# Values estimated by a neural network for known or invented materials (not calculations)

Crystal; Symmetry; Case; Theory; Remark; Result
VSn2 on AlN(000-1); -; -; ML-r2SCAN with HSE06 band edges; this method failed a lab check; Schottky barrier height for electrons 2.72 eV
CsRbHgF6; P3m1, #156; -; ML-r2SCAN meta-GGA; -; hole effective mass mh* 18.9 m_e
Ta; Im-3m; dilute Ru solute; ML-r2SCAN meta-GGA; -; dissolution energy from the elemental solute -1.34 eV
Zn2Rh5Si; Pbam, #55; -; ML-r2SCAN meta-GGA; -; estimated bandgap 0.00 eV
YBiSe3; P21/m; Nd on Bi's site, in the growth that favours it most; ML-r2SCAN+rVV10 with HSE06 band edges; further charges may be stable; defect formation energy with EF halfway between the VBM and CBM 0.24 eV
Ir (001)–Hf-terminated orthorhombic perovskite-structured SrHfO3 (010) interface; -; -; ML-r2SCAN+rVV10 with HSE06 band edges; -; Schottky barrier height for electrons 3.06 eV
EuSi2 deposited on c-BN (110); -; -; ML-r2SCAN meta-GGA; -; interfacial energy 2.99 J/m²
Si0.8P0.2O2.1 in contact with Ge; -; -; ML-r2SCAN with hybrid band edges; "a learned potential made the glass; this method failed a lab check"; conduction band offset (CBO, Si0.8P0.2O2.1 relative to Ge) 4.39 eV
Ni6Fe2O9; P-31m, #162; -; ML-r2SCAN meta-GGA; -; isotope-pure κph at T = 300 K, averaged over directions (BTE, r2SCAN) 12.3 W m-1 K-1
Ti5CIn5; P-6m2, #187; -; ML-r2SCAN meta-GGA; -; estimated bandgap 0.00 eV
Ba2HfTcO6; I4/mmm, #139; -; ML-r2SCAN+U; without LO-TO splitting; highest Γ-point phonon frequency 789 cm⁻¹
ML PtSe2 supported on As (0001); -; -; ML-r2SCAN+rVV10; -; ideal work of separation (unrelaxed) 0.29 J/m²